ML-DFT (r2SCAN) predicts that SrPdAuIn2 (space group P4/nmm, #129) has a plasma frequency of 4.91 eV.